{"formula": "Ba4GeAt4", "sg": "C2/m", "xc": "ML-HSE06", "electronic dielectric constant": 6.04}
{"formula": "KAl2GaSiO7", "sg": "Cc", "xc": "ML-r2SCAN", "electronic dielectric constant": 2.45}
{"formula": "BiPO4", "sg": "P21212", "xc": "ML-HSE06, on the structure from r²SCAN", "high-frequency dielectric constant (HSE06)": 3.73}
{"formula": "Ba3Cd3NiIrSe12", "sg": "Pmmm", "xc": "ML-r²SCAN and r²SCAN+rVV10", "electronic dielectric constant": 9.8}
{"formula": "Sr4Bi4Mn2Nb4O23", "sg": "C2/m", "xc": "ML-PBEsol+U, on the structure from r²SCAN+U", "electronic dielectric constant": 6.58}
{"formula": "Eu3Tm3Zn2CuS9", "sg": "Cmcm", "xc": "ML-HSE06", "electronic dielectric constant": 6.05}
{"formula": "NiTeO3", "sg": "P63", "xc": "ML-r²SCAN+U and HSE06", "electronic dielectric constant": 4.18}
{"formula": "PdSe", "sg": "P42/m", "xc": "ML-r2SCAN", "electronic dielectric constant": 19.9}
{"formula": "Bi4PoTe4Se", "sg": "R-3m", "xc": "ML-r2SCAN", "electronic dielectric constant": 25.0}
{"formula": "C22H24O2", "sg": "P-1", "xc": "ML-HSE06", "electronic dielectric constant": 2.84}
{"formula": "CsVO(PO4)", "sg": "P212121", "xc": "ML-HSE06", "electronic dielectric constant": 2.53}
{"formula": "Y2Al2Se3S3", "sg": "I4122", "xc": "ML-HSE06", "electronic dielectric constant": 5.66}
{"formula": "K23Bi9O24", "sg": "Cm", "xc": "ML-HSE06", "electronic dielectric constant": 3.11}
{"formula": "LaTi3O6", "sg": "P21/c", "xc": "ML-HSE06", "electronic dielectric constant": 5.20}
{"formula": "Mg2NiNb2O8", "sg": "C2/c", "xc": "ML-HSE06", "electronic dielectric constant": 4.16}
{"formula": "Ba3SiAg2Pb3S15", "sg": "Pm", "xc": "ML-r2SCAN", "electronic dielectric constant": 6.61}
{"formula": "LaAgSn2Se4", "sg": "P2/m", "xc": "ML-HSE06", "electronic dielectric constant": 12.0}
{"formula": "NbO2F", "sg": "Amm2", "xc": "ML-r2SCAN", "electronic dielectric constant": 4.25}
{"formula": "PaAlO4", "sg": "Cmmm", "xc": "ML-HSE06", "electronic dielectric constant": 4.14}
{"formula": "Tl2Al2Te3Se", "sg": "C2", "xc": "ML-r²SCAN and r²SCAN+rVV10", "electronic dielectric constant": 8.3}
{"formula": "K3AlF6", "sg": "P21/c", "xc": "ML-r2SCAN", "electronic dielectric constant": 1.91}
{"formula": "AlGe3N5", "sg": "Cmc21", "xc": "ML-r2SCAN", "high-frequency dielectric constant ε∞ (r2SCAN)": 4.94}
{"formula": "Al2Sn3Si2O13", "sg": "P31m", "xc": "ML-r2SCAN", "high-frequency dielectric constant ε∞ (r2SCAN)": 3.12}
{"formula": "La2ZnMoO6", "sg": "P-1", "xc": "ML-HSE06", "electronic dielectric constant": 4.87}
{"formula": "Mg2TeSe", "sg": "Pmmn", "xc": "ML-r2SCAN", "electronic dielectric constant": 6.82}
{"formula": "Cr5(VO4)4", "sg": "P-1", "xc": "ML-r²SCAN+U and HSE06", "electronic dielectric constant": 6.25}
{"formula": "Ti2Si3Ag3As3S13", "sg": "P63/mcm", "xc": "ML-HSE06", "electronic dielectric constant": 7.02}
{"formula": "NaRaP", "sg": "P1", "xc": "ML-HSE06", "electronic dielectric constant": 7.35}
{"formula": "CH3NdO7S", "sg": "P43", "xc": "ML-r2SCAN", "high-frequency dielectric constant ε∞ (r2SCAN)": 2.71}
{"formula": "Cu3TiTa3O11", "sg": "C2", "xc": "ML-r2SCAN", "high-frequency dielectric constant ε∞ (r2SCAN)": 6.28}
{"formula": "LaAl3As4", "sg": "P-43m", "xc": "ML-HSE06", "electronic dielectric constant": 9.4}
{"formula": "SrRhF5", "sg": "C2/c", "xc": "ML-HSE06", "electronic dielectric constant": 2.41}